Task: estimate the ML-r2SCAN result for amorphous Al₂O₃ with a crystalline MoCrN₂ metal gate (remark: a learned potential made the glass; this method failed a lab check).
Answer: effective work function 3.89 eV

Q: What does ML-r2SCAN give for crystalline Mo3WC4 on amorphous Al2O3 (remark: a learned potential made the glass; this method failed a lab check)?
A: The effective work function is 4.23 eV.

Q: What does ML-r2SCAN give for amorphous Al₂O₃ with a crystalline HfZrP₂ metal gate, interfacial oxygen 2 nm⁻² (remark: a learned potential made the glass; this method failed a lab check)?
A: The effective work function is 4.08 eV.

Task: estimate the ML-r2SCAN result for amorphous HfO₂ with a NbY metal gate, interfacial oxygen 4.5 nm⁻² (remark: a learned potential made the glass; this method failed a lab check).
Answer: effective work function 3.34 eV